Machine-learning estimates, not calculations

| formula | system | theory | result |
|---|---|---|---|
| alpha-quartz SiO2 | nearest-neighbor pair of a Cu_i interstitial and P replacing a Si atom | estimated HSE06 | binding energy (positive if they attract) (Fermi level at the conduction band's bottom) 0.47 eV |
| 4H-SiC | single Li interstitial adjacent to interstitial K | surrogate HSE06 | binding energy evaluated at mid-gap -0.14 eV |